Learned estimates of DFT results for known or invented materials (not first-principles results)

Formula; Space group; Functional; Result
(210)-oriented TiRuSi surface; Pnma; ML-r2SCAN; adsorption energy of COOH by r2SCAN -2.02 eV
(001)-oriented Mg3Ti4Mn4Pt18Pb2 surface; Pm; ML-r2SCAN; adsorption energy of F by r2SCAN -0.11 eV
(100)-oriented Cu2ZrO5 surface; Fdd2; ML-RPBE; adsorption energy of O by RPBE 2.90 eV
(100)-oriented Cs2Mg3S4 surface; P4_1; ML-RPBE; adsorption energy of H by RPBE 1.28 eV
(151)-oriented Ta10C7 surface; C2/m; ML-r2SCAN; adsorption energy of H by r2SCAN -1.05 eV
(112)-oriented Fe8NiRh3 surface; P4/mmm; an ML model of the study of adsorption in HSE06+D4 (starting from r²SCAN's structures); adsorption energy of CO by HSE06+D4 -2.09 eV
(100)-oriented CsCoH3 surface; Pm-3m; ML-BEEF-vdW, on RPBE's structures; adsorption energy of F by BEEF-vdW -1.40 eV
(11-24)-oriented Fe3Sn surface; P6_3/mmc; ML-BEEF-vdW, on RPBE's structures; adsorption energy of O by BEEF-vdW -0.47 eV